# Properties predicted by machine learning for known or invented materials (not calculations)

ML-r2SCAN+rVV10 shifted to the HSE06 gap predicts that trigonal Mg5TeS4 (No. 156) has a photon energy at which the direct absorption coefficient reaches 1 μm⁻¹ of 3.5 eV.